Wherever a method is named below, the value is a machine-learned estimate of what it would give, not a calculation or measurement. Some random noise has been added.

For a system consisting of a monovacancy with one Te and three N substituted in its first shell in germanium (remark: all defects neutral), the estimated HSE06 total vacancy-dopant binding energy is 8.67 eV.
The estimated HSE06 result for the neutral-interstitial binding energy of the Fe_i defect trapped by a vacant site bordered by two Ga in substitutional positions in germanium is 3.0 eV.
Method: estimated HSE06; property: pairwise binding energy; structure: the Cl interstitial directly beside substitutional F on the O site in rutile TiO2 (remark: all defects neutral); value: 2.3 eV.
The estimated r2SCAN segregation energy (dopant energy at the best interface site minus that inside the semiconductor) for the RhSi/Ge(001) heterointerface hosting Zr at an interstitial site (remark: an idealized interface) is -3.3 eV.
The pair stabilization energy (energy saved by combining two neutral defects into a neutral complex) that estimated HSE06 assigns to zinc-blende GaSb containing a single N atom replacing Sb and one B atom in place of a host Ga atom as nearest neighbours is about 0.5 eV.
For a single Li interstitial held at a vacancy whose nearest neighbours include three C in silicon, the attachment energy (one extra neutral interstitial joining a neutral cluster, positive if bound) expected from estimated HSE06 is 2.80 eV.
Entry for the Sn(100)/rhombohedral trifluoride-type AlF3(01-12) boundary decorated with F at a dose of 5.2e14 cm^-2 (remark: this method failed a lab check: a work of adhesion's change between two substrates): estimated r2SCAN+rVV10 work of separation after relaxation = about 1.0 J/m².
